Output of a DFT surrogate for possibly hypothetical materials:

[ML-r²SCAN+rVV10] P42/mnm RuO2(100) on P63mc InN(11-20) (remark: this method failed a lab check): work of separation per unit area = 1.48 J m⁻²
[ML-r2SCAN meta-GGA] BaMg2Ni9 (10-14) surface [R-3m, No. 166]: electron work function = 3.36 eV
[ML-HSE06 hybrid DFT] K6Na2PuTh3O12 [C2/c], Th vacancy (remark: further charges may be stable): charge-state transition level (-/0) referenced to the VBM = 1.18 eV
[ML-HSE06 hybrid DFT] Ca3Ge4 [P63/m, No. 176], Ti incorporated on the Ge sublattice (TiGe) (remark: further charges may be stable): charge-state transition level (-/0) referenced to the VBM = 0.48 eV